ML estimates (not first-principles results).

We ran ML-r2SCAN+rVV10 with HSE06 band edges on Ga2O3(11−20) (corundum structure) covered by Ir(111) and found that its n-type SBH is 1.3 eV.
When Ba3CaRh8 in R3m is calculated with ML-r²SCAN, the K_0 is 109 GPa.
We ran an ML model of a learned potential on amorphous Si7Ga6S87 and found that its density (d) is 2.0 g/cm³.
We ran ML-HSE06 on a hydrogen interstitial (H_i) in aluminum trifluoride in R-3c (remark: further charges may be stable) and found that its charge-state transition level (+/0) referenced to the VBM is 7.0 eV.
When HfZrS2 in R-3m is calculated with ML-r²SCAN, the bulk resistivity at room temperature is 37 μΩ cm.
When amorphous As81Ba19 oxynitride with 71% N is calculated with ML-r2SCAN with HSE06's shift (remark: a learned potential made the glass; this method failed a lab check), the estimated Tauc band gap is 3.0 eV.
We ran ML-r²SCAN on BaPt5Sn2 in Immm and found that its bulk resistivity at room temperature is 26 μΩ cm.
We ran an ML model of the study of adsorption in HSE06+D4 (starting from r2SCAN's structures) on the NaK9Si6S6 (0001) surface in P-31m and found that its ΔE_ads of O (HSE06-D4) is 0.4 eV.
When a-Ba0.39Al0.3Hf0.22Si0.09Ox is calculated with ML-r2SCAN with HSE06's shift (remark: a learned potential made the glass; this method failed a lab check), the estimated Tauc band gap is 5.5 eV.
When InTaF6 in P1 is calculated with ML-r²SCAN, the average electron effective mass is 6 m_0.
We ran ML-HSE06 on Cs2NdTbPo4 in P2/c (remark: 4f levels left out) and found that its estimated E_gap is 1.7 eV.
We ran ML-r2SCAN+rVV10 on amorphous lanthanum zirconium oxynitride (La0.65Zr0.35O0.838N0.558) (remark: a learned potential made the glass) and found that its Young's modulus of elasticity is 86 GPa.
When the La2Y2TeO10 (2-11) surface in P-1 (from the bulk band edges) is calculated with ML-HSE06, the E_vac − E_VBM is 6.9 eV.
When a cadmium vacancy (V_Cd) in Be3Zn2Cd3Se3S5 in P-1 (defect formation energy minimized over growth conditions) is calculated with ML-r2SCAN+rVV10 with HSE06 band edges (remark: further charges may be stable), the defect formation energy at mid-gap is 0.8 eV.
When MoB(110) (α-MoB type) covered by Co(0001) is calculated with ML-r2SCAN+rVV10 (remark: this method failed a lab check), the reversible work per unit area to separate the interface into two free surfaces is 4.1 J/m2.
We ran ML-r2SCAN with HSE06's shift on amorphous Te45Ag4Se51 (remark: a learned potential made the glass; this method failed a lab check) and found that its estimated Tauc band gap is 0.7 eV.
We ran ML-r2SCAN+rVV10 on Sr2GaSnN in P2_1/m and found that its K_0 is 49 GPa.
When migration of the sulfur interstitial in LiYHfS4 in Imma (path: the easiest) is calculated with ML-r2SCAN on a learned potential's paths, the diffusion barrier is 0.5 eV.
When Li3Mg(CO3)(PO4) in P21/m (at 300 K) is calculated with ML-r²SCAN, the lattice thermal conductivity κ_pure of isotopically pure material is 4 W m⁻¹ K⁻¹.
We ran ML-HSE06 on the CsAsO3 (203) surface in Cmce (from the bulk band edges) and found that its E_vac − E_VBM is 7.8 eV.
We ran ML-r2SCAN+rVV10 on bilayer FeI2 (remark: this method failed a lab check) and found that its energy per unit area required to separate the layers is 0.22 J/m2.
We ran ML-HSE06 on a-Si0.59La0.35Ti0.06Ox (remark: a learned potential made the glass) and found that its estimated electronic gap counting tail states is 5.2 eV.
We ran ML-r²SCAN on a LuSi contact on β-Ga2O3(100) and found that its interfacial energy is -4.5 J/m2.
We ran ML-r²SCAN on amorphous Si72Sc15Al13 oxide (remark: a learned potential made the glass) and found that its estimated electronic gap counting tail states is 4.4 eV.
When a stack with Rb oxide between amorphous SiO2 and amorphous HfO2 is calculated with ML-r²SCAN (remark: a learned potential made the glass; this method failed a lab check; the HfO2 is largely crystalline), the ΔV_th is -2.19 V.
We ran an ML model of a dielectric-dependent hybrid + spin-orbit coupling on Sr0.5Pb0.5SnO3/PbSnO3 on SrTiO3(001) (remark: this method failed a lab check) and found that its conduction-band offset (second layer minus the first layer) is -0.3 eV.
When BZnMnO6 in P-1 is calculated with ML-r²SCAN, the hole effective mass m_h* is 4 m_0.
We ran ML-r2SCAN+rVV10 on 3C-Ag(100) on top of anti-K2NiF4-type Ca4P2O(001) (remark: this method failed a lab check) and found that its work per unit area to separate the interface into two free surfaces is 1.1 J/m2.
We ran ML-HSE06 on ZrSc5Sb3As in I4/mmm and found that its estimated E_gap is 0.0 eV.
When the Pd2AlIn (110) surface in Fm-3m is calculated with ML-r²SCAN, the workfunction is 4.7 eV.
We ran ML-r²SCAN on BaPbGd2Ga2O8 in P2_1 and found that its ΔH_f is -2.7 eV/atom.
We ran ML-r2SCAN+rVV10 on Ge5As5P16 in P-1 (remark: without LO-TO splitting) and found that its maximum zone-center phonon frequency (no LO-TO splitting) is 454 1/cm.